Estimates, from a fitted model

For each compound: ML-estimated electrical resistivity [μΩ cm]; ML-estimated bulk modulus B [gigapascals]; ML-estimated volume per atom [Å³]
Na1.8Nb0.9Mo5.1Se6 (P6_3/m, hexagonal): 132 47.7 20.8
Mn2Cu4Sn3: 35.3 85 16.34
Hf9Hg2Ir2O10: 110 189 14.09
Al2Cr2O: 171 127 12.47
Hf3GeC2: 32.6 201 14.50
As2NiSr2: 69 52 25.0
Y2Mo2Si3: 115 131 18.02
Zr4GeN3: 58 197 13.80
Rh2In8Se: 161 70 22.8
NbMgGa: 49.9 107 17.58
CrNi5Ga4: 61 157 12.24
SrCa2Pd3Ga3: 27.0 68 21.1
Sc4SiTe3 (P2/c, monoclinic): 67 64 24.2
LiTl2Pd: 17.5 65 18.69
Ce21Co8Bi7C12: 225 78 21.7
Y2Ti2Pb: 118 71 23.9